Task: estimate the ML-DFT-r2SCAN result for Sc2HfAlN (P4/mmm).
Answer: plasma frequency 3.89 eV

Task: estimate the ML-DFT-r2SCAN result for Pt in Ti at 600 K.
Answer: free energy of segregation to grain boundaries -0.42 eV

Task: estimate the ML-r²SCAN+rVV10 result for amorphous SiC0.052N0.247 (2.271 g/cm3) (remark: a learned potential made the glass).
Answer: formation energy -0.05 eV/atom

Task: estimate the ML-r²SCAN with HSE06 band edges result for Zr vacancy in Bi6Zr3TeS18 (P1) (remark: further charges may be stable).
Answer: transition level above valence band (0/-1) 0.85 eV

Task: estimate the ML-r²SCAN+U result for Ge3O5 (No. 2).
Answer: shear modulus 50 GPa

Q: What does ML-r²SCAN+rVV10 and HSE06 give for CoS6F2 (No. 12)?
A: The static permittivity is 6.38.

Task: estimate the ML-DFT-r2SCAN result for amorphous Si15.4Ta11.6Ti4.4O68.6 (remark: a learned potential made the glass).
Answer: static dielectric constant 9.2

Q: What does ML-DFT-r2SCAN give for the (131) surface of NaTi4SiN3 (Cmcm)?
A: The work function is 3.26 eV.

Q: What does ML-DFT-r2SCAN give for Cu2Au2Ge (No. 12)?
A: The energy of formation is 0.06 eV per atom.

Q: What does ML-DFT-r2SCAN give for Na16HoSc3F28 (No. 5)?
A: The mean electron mass is 2.34 electron masses.

Q: What does ML-HSE06 with spin–orbit coupling give for the Hg0.4375Mg0.5625S0.375Se0.625/Hg0.125Zn0.25Cd0.625S0.875Te0.125 heterojunction on MgSe0.875Te0.125(001) (remark: this method failed a lab check)?
A: The electron barrier from the first layer into the second is 0.01 eV.

Q: What does ML-r²SCAN+rVV10 give for the Nb2C(01−12) (anti-CdI2 type)/V(110) interface (remark: this method failed a lab check)?
A: The work of separation is 4.34 J/m².